Within ML-r2SCAN meta-GGA, a dilute Bi solute in Hf (space group P6/mmm) is found to have a heat of solution from its element of -0.14 eV. Within ML-r2SCAN meta-GGA, a dilute Nb impurity in Ag (space group P6₃/mmc) is found to have a heat of solution from its element of 1.84 eV. Within ML-r2SCAN meta-GGA, a dilute Mn impurity in Au (space group Fm3̄m) is found to have a heat of solution from its element of -0.88 eV. A dilute Pt solute in Ca (space group Im-3m) was studied in ML-r2SCAN meta-GGA, where its heat of solution from its element equals -1.45 eV. A dilute Ga impurity in body-centered tetragonal In was studied in ML-r2SCAN meta-GGA, where its heat of solution from its element equals 0.41 eV. Within ML-r2SCAN meta-GGA, a dilute Cr solute in La (space group P63/mmc) is found to have a heat of solution from its element of 0.95 eV. Within ML-r2SCAN meta-GGA, a dilute As solute in Re (space group P63/mmc) is found to have a heat of solution from its element of 1.27 eV. A dilute Al impurity in P (space group Cmce) was studied in ML-r2SCAN+rVV10, where its heat of solution from its element equals 0.40 eV. A dilute Si impurity in Al (space group Fm3̄m) was studied in ML-r2SCAN meta-GGA, where its heat of solution from its element equals 0.66 eV.